Values estimated by a neural network.

NaLiSc2Zr4S12 (C2/m); ML-r²SCAN; modulus of rigidity 19 GPa
AgGaP2Se6 (Imm2); ML-r2SCAN+rVV10 (remark: without LO-TO splitting); top zone-centre optical mode 474 cm^-1
RbMnZrF7 (Cmcm); ML-r2SCAN+U; bulk modulus B_0 60 GPa
Cu2B3N3I2 (P321); ML-r2SCAN+rVV10 (remark: without LO-TO splitting); top zone-centre optical mode 1437 cm^-1
Ba2Mg2As2O (P-1); ML-r²SCAN; high-frequency dielectric constant 6.9
monoclinic In2Ge2O7(110) on top of cubic Xe(110); ML-r2SCAN+rVV10 with HSE06 band edges; valence band offset ΔE_v (positive if lower in Xe) -0.5 eV
I4/mcm Mo2B(001) on Fm-3m SnF3(100); ML-r2SCAN+rVV10 (remark: this method failed a lab check); interface separation energy 1.7 J m⁻²
BeNiFe4O8 (R-3m), (10-17) slab; ML-r2SCAN+U; VBM depth below vacuum 5.7 eV
MgAg3Bi3 (Ia-3d); ML-r²SCAN; modulus of rigidity 11 GPa
Sr4Ru2MoO12 (R-3); ML-r²SCAN (remark: without LO-TO splitting); top zone-centre optical mode 822 cm^-1
Au5In2Sn2 (P6/mmm); ML-r²SCAN; plasma energy 6.1 eV
Tb6ScTe5 (C2/m), (010) surface; ML-r²SCAN; E_surf 0.7 J m⁻²
Fe(110) coating on PbO(001); ML-r2SCAN+rVV10 with HSE06 band edges; Φ_Bn 0.6 eV
CaCu3 (Pm-3m), (1 1 1) slab; an ML model of the study of adsorption in HSE06+D4 (starting from r2SCAN's structures); adsorption energy ΔE_O calculated with HSE06+D4 -0.9 eV
amorphous Si89K11 oxide; ML-r2SCAN with HSE06's shift (remark: a learned potential made the glass; this method failed a lab check); estimated E_Tauc 7.3 eV
Mg3V4ZnO14 (P21/c), T = 300 K; ML-r2SCAN+U; lattice thermal conductivity κ_l in the absence of isotopic disorder 2.6 W/(m K)